Estimates for ideal, clean interfaces

Pm-3m FeNi3(110) on top of Cmc2_1 Si2N2O(110)
functional: ML-r2SCAN+rVV10
remark: this method failed a lab check: work of separation
work of separation (WoS): 2.22 J m⁻²

Pn-3m Cu2O(110) on top of P4/nmm PbClF(001)
functional: ML-r2SCAN+rVV10
work of separation (WoS): 0.65 J m⁻²

Pnma YScO3(001) on top of Cmc2_1 Sr2Nb2O7(010)
functional: ML-r2SCAN+rVV10
work of separation (WoS): 1.42 J m⁻²

Pm-3m ScAl3(111) on R-3m Bi2Te2S(0001)
functional: ML-r2SCAN+rVV10
remark: this method failed a lab check: work of separation
work of separation (WoS): 0.63 J m⁻²

Im-3m Ta(110) on top of Pbcn FeAl3Si2(100)
functional: ML-r2SCAN+rVV10
work of separation (WoS): 4.06 J m⁻²

Im-3m Nb(100) on I4/mcm Zr2Ni(211)
functional: ML-r2SCAN+rVV10
work of separation (WoS): 3.77 J m⁻²

CuAu(101) on PtCoO2(11−20) (delafossite structure)
functional: ML-r2SCAN+rVV10
remark: this method has passed no lab check, and failed one on pairs that react
interfacial cleavage energy: 1.95 J m⁻²

P213 CoSi(100) on Fd-3m ZnRh2O4(100)
functional: ML-r2SCAN+rVV10
remark: this method failed a lab check: work of separation
work of separation (WoS): 2.97 J m⁻²

Ru(0001) on Ti5Si3(10−10) (Mn5Si3 structure)
functional: ML-r2SCAN+rVV10
remark: this method has passed no lab check, and failed one on pairs that react
interfacial cleavage energy: 5.51 J m⁻²

Pm-3m FeNi3(111) on top of P-3m1 SrMg2As2(0001)
functional: ML-r2SCAN+rVV10
remark: this method failed a lab check: work of separation
work of separation (WoS): 1.63 J m⁻²

Fm-3m Co2MnGe(111) on top of I4_1/a SrMoO4(101)
functional: ML-r2SCAN+rVV10
remark: this method failed a lab check: work of separation
work of separation (WoS): 0.94 J m⁻²

P-62m Pt2Ge(10-10) on top of Cmcm HfGe2(010)
functional: ML-r2SCAN+rVV10
work of separation (WoS): 3.28 J m⁻²

Cmc2_1 WP2(010) on top of P6_3/mmc Nd(0001)
functional: ML-r2SCAN+rVV10
work of separation (WoS): 2.93 J m⁻²

P4mm BaTiO3(210) on top of P6_3/mmc GaSe(0001)
functional: ML-r2SCAN+rVV10
work of separation (WoS): 0.32 J m⁻²

P4/mmm FePt(100) on top of P6_3/mmc MoS2(0001)
functional: ML-r2SCAN+rVV10
remark: this method failed a lab check: work of separation
work of separation (WoS): 1.54 J m⁻²

R-3m RbLaO2(0001) on top of P4_12_12 TeO2(110)
functional: ML-r2SCAN+rVV10
work of separation (WoS): 0.98 J m⁻²